Predictions of a model fitted to DFT for possibly hypothetical materials

With ML-r²SCAN+rVV10 shifted to the HSE06 gap, we obtain for Sn2PdPtC2O12 [P-1, triclinic] a η_max of an ideal 0.5 μm thick solar cell (direct transitions only) of 4.1 %.

Calculations on Ca16SiSn6Ge [P-1, triclinic] with ML-r²SCAN shifted to the HSE06 gap yield a η_max of an ideal 0.5 μm thick solar cell (direct transitions only) of 15.8 %.

Calculations on Li2WNbO6 [P-1, triclinic] with ML-r²SCAN shifted to the HSE06 gap yield a η_max of an ideal 0.5 μm thick solar cell (direct transitions only) of 20.2 %.

Calculations on C38H32O4Ge4 [P-6, hexagonal] with ML-r²SCAN+rVV10 shifted to the HSE06 gap yield a η_max of an ideal 0.5 μm thick solar cell (direct transitions only) of 0.0 %.

Calculations on AgLa2F12 [P-1] with ML-r²SCAN+rVV10 shifted to the HSE06 gap yield a η_max of an ideal 0.5 μm thick solar cell (direct transitions only) of 10.6 %.

With ML-r²SCAN shifted to the HSE06 gap, we obtain for Na2SeO4 [Pnma, orthorhombic] a η_max of an ideal 0.5 μm thick solar cell (direct transitions only) of 0.0 %.

With ML-r²SCAN shifted to the HSE06 gap + spin-orbit coupling, we obtain for Li2ZnBr4 [Pnma, orthorhombic] a η_max of an ideal 0.5 μm thick solar cell (direct transitions only) of 0.0 %.

Calculations on K4Si2S6 [P21/c, monoclinic] with ML-r²SCAN+rVV10 shifted to the HSE06 gap yield a η_max of an ideal 0.5 μm thick solar cell (direct transitions only) of 0.0 %.

Calculations on AgFeW2O8 [P2/c, monoclinic] with ML-r²SCAN+U shifted to the HSE06 gap yield a η_max of an ideal 0.5 μm thick solar cell (direct transitions only) of 5.3 %.

Calculations on Sr3Ti2VO8 [P-3m1, trigonal] with ML-r²SCAN+U shifted to the HSE06 gap yield a η_max of an ideal 0.5 μm thick solar cell (direct transitions only) of 5.6 %.

With ML-r²SCAN+rVV10 shifted to the HSE06 gap, we obtain for Sr2Ca2Sb2S [Imm2, orthorhombic] a η_max of an ideal 0.5 μm thick solar cell (direct transitions only) of 24.7 %.

With ML-r²SCAN+rVV10 shifted to the HSE06 gap, we obtain for MgCd2ZnS4 [I-4, tetragonal] a η_max of an ideal 0.5 μm thick solar cell (direct transitions only) of 5.8 %.